# ML estimates for possibly hypothetical materials

ML-GGA-PBEsol run on BaGaMgPd in R3m finished: electrical resistivity at 300 K = 35.0 μΩ-cm
ML-r²SCAN run on NbCoC2 in Amm2 finished: electrical resistivity at 300 K = 39.4 μΩ-cm
ML-GGA-PBEsol run on Cu2Sc in Imma finished: electrical resistivity at 300 K = 21.1 μΩ-cm
ML-PBEsol with spin–orbit coupling run on AlGe2 in Pnnm finished: electrical resistivity at 300 K = 20.2 μΩ-cm
ML-r²SCAN run on Ge4Pd5Th in Cmmm finished: electrical resistivity at 300 K = 47 μΩ-cm
ML-GGA-PBEsol run on B4Nb2Ti in Immm finished: electrical resistivity at 300 K = 8.5 μΩ-cm
ML-r²SCAN run on Ni4PdPtZr4 in P4/mbm finished: electrical resistivity at 300 K = 35.9 μΩ-cm
ML-r²SCAN run on Ag3Sn in Imm2 finished: electrical resistivity at 300 K = 8.7 μΩ-cm
ML-PBEsol with spin–orbit coupling run on AlHf2 in I4/mcm finished: electrical resistivity at 300 K = 54 μΩ-cm
ML-r²SCAN run on NbSr in Imma finished: electrical resistivity at 300 K = 37.5 μΩ-cm
ML-r²SCAN run on As4CoPd3PtZn3 in Pmm2 finished: electrical resistivity at 300 K = 46.0 μΩ-cm
ML-r²SCAN run on Nb3C2S in P63/mmc finished: electrical resistivity at 300 K = 45.4 μΩ-cm